Estimated by a model fitted to DFT

1. 3C-SiC, Al-on-C substitution immediately neighbouring O substituting for C: estimated HSE06 (remark: shallow levels aren't counted) E(+1/0) − E_VBM 2.12 eV
2. polar orthorhombic HfO2, substitutional Ta on the Hf sublattice paired with interstitial C: surrogate HSE06 (remark: shallow levels aren't counted) location of ε(-3/-5) above the valence band edge 5.6 eV
3. monoclinic ZrO2, 1NN complex of Ca occupying one Zr site with one I atom in place of a host O atom: ML-HSE06 (remark: shallow levels aren't counted) energy of the +3/+1 transition above the valence band top 0.73 eV
4. quartz (SiO2) [P3221], B on Si's site next to interstitial Cr: ML-predicted HSE06 binding energy (attraction positive) for B_Si(-1) + Cr_i(+2) → B_Si–Cr_i(+1) 3.77 eV